1. P42/nmc HfO2(001) on P-3m1 SrMg2As2(0001): ML-r2SCAN+rVV10 (remark: this method failed a lab check) work of interfacial separation 0.9 J m⁻²
2. cubic MgAl₂O₄(110) on top of rhombohedral AlF₃(101̄4): ML-r2SCAN+rVV10 (remark: this method failed a lab check) work of interfacial separation 2.5 J m⁻²